# Output of a DFT surrogate for known or invented materials (not simulated directly)

ML-DFT (r2SCAN) predicts that Cu4MgY9B3P3 in Imm2 has a reflectance R(λ_dip) of 37.0 %.
ML-DFT (r2SCAN) predicts that Pt2AsO6 in P4_2/mnm has a reflectance R(λ_dip) of 18.2 %.
ML-DFT (r2SCAN) gives NiNb2N4 in C2/m a reflectance R(λ_dip) of 36.7 %.
ML-DFT (r2SCAN) gives In3Zr in Pnma a reflectance R(λ_dip) of 54.8 %.
ML-DFT (r2SCAN) predicts that Pd2Ag3Au6 in C2/m has a reflectance R(λ_dip) of 48.7 %.
ML-DFT (r2SCAN) predicts that Cu5MgGe in P4/mmm has a reflectance R(λ_dip) of 47.4 %.
ML-DFT (r2SCAN) gives Cr3Co6Ir2PdSe3 in Cmmm a reflectance R(λ_dip) of 50.3 %.
ML-DFT (r2SCAN) predicts that Ir2Al4B3 in C2/m has a reflectance R(λ_dip) of 38.3 %.
ML-DFT (r2SCAN) gives BiTaLa2 in P4/mmm a reflectance R(λ_dip) of 45.2 %.
ML-DFT (r2SCAN) gives Cu2PdNiHf2N2 in P-4m2 a reflectance R(λ_dip) of 37.5 %.
ML-DFT (r2SCAN) predicts that Fe3V2Pd in P4/mmm has a reflectance R(λ_dip) of 54.0 %.
ML-DFT (r2SCAN) predicts that CaTe8Rh4 in I4/mmm has a reflectance R(λ_dip) of 44.1 %.
ML-DFT (r2SCAN) gives Zn2Ni16P6Ir9Pt6 in Pmmm a reflectance R(λ_dip) of 54.8 %.
ML-DFT (r2SCAN) predicts that Fe5Al4Ge in P4/mmm has a reflectance R(λ_dip) of 43.7 %.
ML-DFT (r2SCAN) gives NiMn3V4 in P4/mmm a reflectance R(λ_dip) of 49.1 %.
ML-DFT (r2SCAN) predicts that MoAlC in Cmcm has a reflectance R(λ_dip) of 38.7 %.